Predictions of a model fitted to DFT (not calculations).

ML-GW (G0W0 from r²SCAN) predicts that NaTaO2 (space group P-6m2) has a predicted energy band gap of 2.23 eV.
ML-r²SCAN+rVV10 predicts that AgMg(110)/LaB6(111) (remark: this method failed a lab check) has a work of interfacial separation per unit area of 1.37 J/m².
ML-HSE06 + SOC predicts that the junction between In0.75Al0.1875Ga0.0625As and In0.25Al0.75As0.3125Sb0.6875 on a (001) GaSb substrate (remark: this method failed a lab check) has a band offset CBM(In0.25Al0.75As0.3125Sb0.6875) − CBM(In0.75Al0.1875Ga0.0625As) of 1.09 eV.
ML-DFT-r2SCAN predicts that ScIn3 on Ge(111) has an interface energy E_int of 0.42 J/m².
ML-DFT-r2SCAN gives YCu3Fe4O12 (space group Im-3) (remark: without LO-TO splitting) a highest optical phonon frequency at Γ of 611 cm-1.
ML-r²SCAN+rVV10 with HSE06 band edges predicts that W(110)/ZnO(11−20) has a φ_Bn of -0.21 eV.
ML-r²SCAN+rVV10 predicts that a RbCaF3(100)/Si(110) junction (remark: this method failed a lab check) has an interface separation energy of 0.57 J/m².
ML-r²SCAN+rVV10 with HSE06 band edges predicts that single-layer GaSe/Ta2Se (remark: this method failed a lab check) has a φ_Bn of 0.50 eV.
ML-r²SCAN+rVV10 predicts that amorphous Sb59Al24Ge17 oxide (remark: a learned potential made the glass) has a tensile modulus of 89 GPa.
ML-DFT-r2SCAN predicts that Hf2ZrLu4Ag4 (space group Immm) has a compression modulus of 84 GPa.
ML-DFT-HSE06 predicts that Y8CuP5S3 (space group P63/mmc) has a predicted energy band gap of 0.00 eV.
ML-DFT-PBEsol predicts that Li3CaGa2 (space group Cmcm) has a compression modulus of 30.6 GPa.
ML-r²SCAN with HSE06's shift gives amorphous Te-Ge-As (39 at.% Ge and 18 at.% As, balance Te) (remark: a learned potential made the glass; this method failed a lab check) a predicted Tauc bandgap E_g of 0.45 eV.
ML-DFT-HSE06 predicts that amorphous magnesium silicon titanium oxide (Si/(Mg+Si+Ti) = 0.45, Ti/(Mg+Si+Ti) = 0.03) (remark: a learned potential made the glass) has a predicted gap with tail states of 4.98 eV.
ML-r²SCAN+rVV10 gives a NbSi2(0001)/NdCd(110) junction (remark: this method failed a lab check) an interface separation energy of 2.63 J/m².
ML-DFT-r2SCAN predicts that TmIr2Ta2 (space group I4/mmm) has an unscreened plasma frequency of 4.44 eV.
ML-r²SCAN+rVV10 gives BL PuTe2 (remark: this method failed a lab check) a separation work of 0.377 J/m².
ML-r²SCAN+rVV10 predicts that the (001) surface of YBiSe3 (space group P21/m) has an ionisation energy of 6.13 eV.
ML-DFT-r2SCAN predicts that the (102) surface of Pt11Hf3 (space group Amm2) has a surface energy σ of 2.07 J/m².
ML-BEEF-vdW, on RPBE's structures gives the (102) surface plane of Ca2Co21B3O3 (space group P1) an E_ads(O) from BEEF-vdW of -1.00 eV.
ML-DFT-r2SCAN gives AsSc2InN (space group P4/mmm) an elastic shear modulus of 49 GPa.
ML-HSE06 + SOC gives the junction between In0.3125Ga0.6875As0.4375P0.5625 and Al0.5Ga0.5As0.5625P0.4375 on a (110) GaAs substrate (remark: this method failed a lab check) a band offset VBM(In0.3125Ga0.6875As0.4375P0.5625) − VBM(Al0.5Ga0.5As0.5625P0.4375) of 0.22 eV.
ML-r²SCAN+rVV10 gives In3SbSe3 (space group Pnma) a mean κ_lat at 300 K with no phonon–isotope scattering (r2SCAN phonon BTE) of 1.93 W/mK.
ML-r²SCAN with HSE06 band edges predicts that an Al substitutional on Zr (Al_Zr) in Zr3O3N2 (space group Cm) (remark: further charges may be stable) has an acceptor level (-/0) above E_v of 0.48 eV.